Machine-learning estimates, not calculations

Q: What does surrogate HSE06 give for the Ge_B-Mg_B complex in h-BN (remark: shallow levels aren't counted)?
A: The thermodynamic +2/+1 level above the valence band is 0.26 eV.

Task: estimate the surrogate HSE06 result for a Be atom occupying an Y site next to substitutional Zn on the Y sublattice in cubic Y2O3 (remark: shallow levels aren't counted).
Answer: E(+2/+1) − E_VBM 0.73 eV

Q: What does surrogate HSE06 give for an extra, interstitial N atom beside Lu on the Sn site in rutile SnO2 (remark: shallow levels aren't counted)?
A: The transition level above valence band (+1/0) is 1.77 eV.

Q: What does surrogate HSE06 give for Cu on Al's site next to a vacancy of O in α-Al2O3 (remark: shallow levels aren't counted)?
A: The ε(+2/+1) above the valence band maximum is 0.7 eV.

Q: What does ML-estimated HSE06 give for Mo substituting for Zr next to the O vacancy in monoclinic ZrO2 (remark: shallow levels aren't counted)?
A: The (+4/+3) level measured from the valence band maximum is 2.28 eV.

Q: What does estimated HSE06 give for substitutional Ti on the Ga sublattice paired with a N_i interstitial in β-Ga2O3?
A: The charge-conserving binding energy for Ti_Ga(+1) + N_i(+2) → Ti_Ga–N_i(+3) is -1 eV.

Task: estimate the ML-HSE06 result for a single N atom replacing O immediately neighbouring Ti on the Ge sublattice in α-quartz GeO2 (remark: shallow levels aren't counted).
Answer: ε(+1/0) measured down from the conduction band edge 3.74 eV

Q: What does surrogate HSE06 give for a single Ga atom replacing La next to substitutional Al on the La site in rhombohedral LaAlO3?
A: The binding energy with the Fermi level at the conduction band's bottom is 0.32 eV.